Compound, Method, Remark, n-type SBH [eV]
"La2Sn5 on Si(110), with segregated Ba", ML-r2SCAN with HSE06 band edges, this method failed a lab check, 0.67
YS/BP(001) interface, ML-r2SCAN with HSE06 band edges, this method failed a lab check, 1.33